Estimates for ideal, clean interfaces

orthorhombic Ni3B(001)/cubic Ta(100) stack / ML-r2SCAN+rVV10 / work of separation 5.77 J/m²
HfO2(010) (Pbca)/orthorhombic Ca3VN3(100) stack / ML-r2SCAN+rVV10 / work of separation 1.34 J/m²
orthorhombic Ru2Si(100)/hexagonal ScTe(10-10) stack / ML-r2SCAN+rVV10 / work of separation 2.18 J/m²
orthorhombic CoB(001)/trigonal MgBe2N2(0001) stack / ML-r2SCAN+rVV10 (remark: this method failed a lab check: work of separation) / work of separation 2.49 J/m²
hexagonal Cd(0001)/cubic CdTe(110) stack / ML-r2SCAN+rVV10 (remark: this method failed a lab check: work of separation) / work of separation 0.44 J/m²
hexagonal YCu5(0001)/cubic LaMg(111) stack / ML-r2SCAN+rVV10 / work of separation 2.54 J/m²
rhombohedral NaInSe2(01-12)/rhombohedral RbNdO2(10-14) stack / ML-r2SCAN+rVV10 / work of separation 0.54 J/m²
cubic KCl(110)/cubic CuI(110) stack / ML-r2SCAN+rVV10 / work of separation 0.47 J/m²
orthorhombic Zr3AlN(010)/cubic TlCl(110) stack / ML-r2SCAN+rVV10 (remark: this method failed a lab check: work of separation) / work of separation 1.7 J/m²
trigonal ZrSe2(0001)/hexagonal WSe2(0001) stack / ML-r2SCAN+rVV10 / work of separation 0.3 J/m²
hexagonal AgCoO2(0001)/trigonal SrMg2Sb2(0001) stack / ML-r2SCAN+rVV10 / work of separation 1.96 J/m²
cubic Li(110)/cubic BaF2(110) stack / ML-r2SCAN+rVV10 (remark: this method failed a lab check: work of separation) / work of separation 0.66 J/m²
cubic TiC(100)/cubic ZnRh2O4(100) stack / ML-r2SCAN+rVV10 (remark: this method failed a lab check: work of separation) / work of separation 2.47 J/m²
orthorhombic ZrSi2(010)/trigonal Ti6O(0001) stack / ML-r2SCAN+rVV10 / work of separation 5.29 J/m²
tetragonal YSi2(103)/monoclinic Ni3Sn4(100) stack / ML-r2SCAN+rVV10 / work of separation 2.41 J/m²
I4/mmm Pt2Si(112) on F-43m CuI(100) / ML-r2SCAN+rVV10 (remark: this method failed a lab check: work of separation) / work of separation 1.02 J/m²
K(110)/CaWO4(001) / ML-r2SCAN+rVV10 (remark: this method failed a lab check: a work of adhesion's change between two substrates) / work of separation 0.56 J/m²
cubic Ir3Ge7(100)/tetragonal Ba2PbO4(001) stack / ML-r2SCAN+rVV10 (remark: this method failed a lab check: work of separation) / work of separation 1.72 J/m²
cubic NiAl(110)/rhombohedral InBO3(10-11) stack / ML-r2SCAN+rVV10 (remark: this method failed a lab check: work of separation) / work of separation 1.25 J/m²
tetragonal Co2B(101)/monoclinic TaS3(10-1) stack / ML-r2SCAN+rVV10 / work of separation 1.49 J/m²
cubic TiIr3(110)/orthorhombic CaSnO3(010) stack / ML-r2SCAN+rVV10 (remark: this method failed a lab check: work of separation) / work of separation 2.91 J/m²
I4/mmm Pt2Si(100) on Im-3m V(110) / ML-r2SCAN+rVV10 / work of separation 4.78 J/m²
Cu(111)/Li3PO4(110) / ML-r2SCAN+rVV10 (remark: this method failed a lab check: a work of adhesion's change between two substrates) / work of separation 0.55 J/m²
W(110) (Im-3m)/rhombohedral AlF3(10-11) stack / ML-r2SCAN+rVV10 (remark: this method failed a lab check: work of separation) / work of separation 0.89 J/m²